Machine-learning estimates, not calculations

cubic Pd3Sn(111) deposited on hexagonal LaZn5(11-21) was studied in ML-r2SCAN+rVV10, where its ideal work of separation equals 2.7 J/m2.
cubic Rh(111) deposited on cubic Co2FeAl(111) was studied in ML-r2SCAN+rVV10, where its ideal work of separation equals 4.8 J/m2.
Within ML-r2SCAN+rVV10, trigonal Sc2C(0001) deposited on trigonal GeO2(10-10) (remark: this method failed a lab check: work of separation) is found to have an ideal work of separation of 4.6 J/m2.
Im-3m Mo(110) on P21/m TaSe3(001) was studied in ML-r2SCAN+rVV10, where its ideal work of separation equals 2.5 J/m2.
Within ML-r2SCAN+rVV10, Pm-3m KZnF3(110) on I-42d CuGaSe2(110) is found to have an ideal work of separation of 0.6 J/m2.
Within ML-r2SCAN+rVV10, tetragonal Zr3Si(100) deposited on cubic YRh2(100) is found to have an ideal work of separation of 4.1 J/m2.
cubic RuAl(100) deposited on SiC(110) (F-43m) was studied in ML-r2SCAN+rVV10 (remark: this method failed a lab check: work of separation), where its ideal work of separation equals 5.1 J/m2.
Within ML-r2SCAN+rVV10, Pm-3m VIr3(111) on I-4 InPS4(100) (remark: this method failed a lab check: work of separation) is found to have an ideal work of separation of 2.1 J/m2.
Within ML-r2SCAN+rVV10, cubic Au(100) deposited on tetragonal PdS(001) (remark: this method failed a lab check: work of separation) is found to have an ideal work of separation of 1.6 J/m2.
Within ML-r2SCAN+rVV10, hexagonal Ru(10-10) deposited on trigonal Sb2Te(0001) is found to have an ideal work of separation of 2.7 J/m2.
cubic V3Si(110) deposited on cubic ScAs(100) was studied in ML-r2SCAN+rVV10, where its ideal work of separation equals 2.5 J/m2.
Within ML-r2SCAN+rVV10, P-1 HfZrO4(001) [baddeleyite (001)] on F-43m ZnS(100) is found to have an ideal work of separation of 1.6 J/m2.